# Learned estimates of DFT results for possibly hypothetical materials (not simulated directly)

Task: estimate the ML-DFT-r2SCAN result for tetragonal Sr₂CuAl₇ (space group P4mm).
Answer: hyperbolic spectral bandwidth Δ(ħω) 0.01 eV

Q: What does ML-DFT-r2SCAN give for orthorhombic Ba₂RuIn₆ (space group Pnnm)?
A: The hyperbolic spectral bandwidth Δ(ħω) is 0.00 eV.

Q: What does ML-DFT-r2SCAN give for TiMoC2 (space group R-3m)?
A: The hyperbolic spectral bandwidth Δ(ħω) is 0.00 eV.

Q: What does ML-r²SCAN+rVV10 give for orthorhombic SrTh₄Bi₅ (space group Immm)?
A: The hyperbolic spectral bandwidth Δ(ħω) is 0.00 eV.

Q: What does ML-DFT-r2SCAN give for tetragonal HfNi₉Ga₂ (space group P4/mmm)?
A: The hyperbolic spectral bandwidth Δ(ħω) is 0.00 eV.

Task: estimate the ML-DFT-r2SCAN result for orthorhombic Cu₂₄Al₇Sn (space group Imm2).
Answer: hyperbolic spectral bandwidth Δ(ħω) 0.00 eV

Task: estimate the ML-DFT-r2SCAN result for monoclinic Cr₃Pt₇ (space group C2/m).
Answer: hyperbolic spectral bandwidth Δ(ħω) 0.00 eV

Q: What does ML-DFT-r2SCAN give for hexagonal La₂Th (space group P6/mmm)?
A: The hyperbolic spectral bandwidth Δ(ħω) is 0.00 eV.

Task: estimate the ML-DFT-r2SCAN result for tetragonal WV₄Al₅ (space group P4/mmm).
Answer: hyperbolic spectral bandwidth Δ(ħω) 0.00 eV

Q: What does ML-DFT-r2SCAN give for Pd4Zn2Fe (space group R-3m)?
A: The hyperbolic spectral bandwidth Δ(ħω) is 0.00 eV.

Q: What does ML-DFT-r2SCAN give for hexagonal Hf₆TiSb₂ (space group P-62m)?
A: The hyperbolic spectral bandwidth Δ(ħω) is 0.00 eV.

Task: estimate the ML-DFT-r2SCAN result for orthorhombic Sc₇Ir₂Te₂ (space group Imm2).
Answer: hyperbolic spectral bandwidth Δ(ħω) 0.00 eV